Surrogate-model predictions for real and hypothetical materials.

| crystal | symmetry | method | result |
|---|---|---|---|
| intermetallic Sr4MnAl12 | Im-3m, No. 229 | ML-r2SCAN, quasi-harmonic to first order | mean linear thermal expansion at 300 K by r2SCAN 16.3 10⁻⁶/K |
| intermetallic ScRh3 | P4/nmm, No. 129 | ML-r²SCAN | mean linear thermal expansion at 300 K 9.4 ppm/K |
| alpha-Li2O | - | ML-r²SCAN | mean linear thermal expansion at 300 K 20.0 ppm/K |
| scandium titanium nitride (ScTi4N4) | I4/m, No. 87 | ML-r2SCAN, quasi-harmonic to first order | mean linear thermal expansion at 300 K by r2SCAN 6.6 10⁻⁶/K |
| manganese aluminum silicide (MnAl2Si) | P63/mmc, No. 194 | ML-r2SCAN, quasi-harmonic to first order | mean linear thermal expansion at 300 K by r2SCAN 9.7 10⁻⁶/K |
| ScV15Ga3CoRe12 | Pnma | ML-r2SCAN, quasi-harmonic to first order | mean linear thermal expansion at 300 K by r2SCAN 6.2 10⁻⁶/K |
| zirconium nickel arsenide (ZrNiAs2) | Pnma, No. 62 | ML-r2SCAN, quasi-harmonic to first order | mean linear thermal expansion at 300 K by r2SCAN 11.6 10⁻⁶/K |
| intermetallic Pd14PtAl | R-3m, No. 166 | ML-r2SCAN, quasi-harmonic to first order | mean linear thermal expansion at 300 K by r2SCAN 11.5 10⁻⁶/K |
| ScTi6Tl6BC4 | Pmm2, No. 25 | ML-r²SCAN | mean linear thermal expansion at 300 K 11.4 ppm/K |
| yttrium bismuth telluride (Y3Bi2Te) | Immm, No. 71 | ML-r2SCAN, quasi-harmonic to first order | mean linear thermal expansion at 300 K by r2SCAN 11.7 10⁻⁶/K |
| nickel indium germanide (Ni15InGe4) | P4/mmm, No. 123 | ML-r2SCAN, quasi-harmonic to first order | mean linear thermal expansion at 300 K by r2SCAN 12.1 10⁻⁶/K |
| tantalum titanium gallium nitride (Ta2Ti3Ga2N) | P4/mmm, No. 123 | ML-r²SCAN | mean linear thermal expansion at 300 K 7.1 ppm/K |
| strontium silver oxide (Sr2Ag2O3) | Cc, No. 9 | ML-r²SCAN | mean linear thermal expansion at 300 K 10.6 ppm/K |
| Sc3V3As4P2 | R-3m, No. 166 | ML-r2SCAN, quasi-harmonic to first order | mean linear thermal expansion at 300 K by r2SCAN 10.4 10⁻⁶/K |
| intermetallic Ba4Nb23 | Pm-3n, No. 223 | ML-r2SCAN, quasi-harmonic to first order | mean linear thermal expansion at 300 K by r2SCAN 7.9 10⁻⁶/K |
| intermetallic Ti4Zn5Ga2 | P2/m, No. 10 | ML-r2SCAN, quasi-harmonic to first order | mean linear thermal expansion at 300 K by r2SCAN 12.9 10⁻⁶/K |
| thallium rhodium neptunium sulfide (Tl2Rh2NpS6) | C2/m, No. 12 | ML-r²SCAN | mean linear thermal expansion at 300 K 13.1 ppm/K |
| Rb4CdV5O15Cl | C2, No. 5 | ML-r2SCAN, quasi-harmonic to first order | mean linear thermal expansion at 300 K by r2SCAN 16.9 10⁻⁶/K |
| HgB2O4 | R-3, No. 148 | ML-r2SCAN, quasi-harmonic to first order | mean linear thermal expansion at 300 K by r2SCAN 4.7 10⁻⁶/K |
| sodium nickel tin germanide (NaNi4SnGe2) | Cm, No. 8 | ML-r2SCAN, quasi-harmonic to first order | mean linear thermal expansion at 300 K by r2SCAN 15.7 10⁻⁶/K |
| Tm3Fe4Ge4 | Immm | ML-r²SCAN | mean linear thermal expansion at 300 K 11.6 ppm/K |
| intermetallic YWCo | Cmcm, No. 63 | ML-r2SCAN, quasi-harmonic to first order | mean linear thermal expansion at 300 K by r2SCAN 7.9 10⁻⁶/K |
| Y4Mn4Te7O7 | Aem2, No. 39 | ML-r²SCAN | mean linear thermal expansion at 300 K 13.2 ppm/K |
| PdAg2Zn4 | P2/m | ML-r²SCAN | mean linear thermal expansion at 300 K 19.8 ppm/K |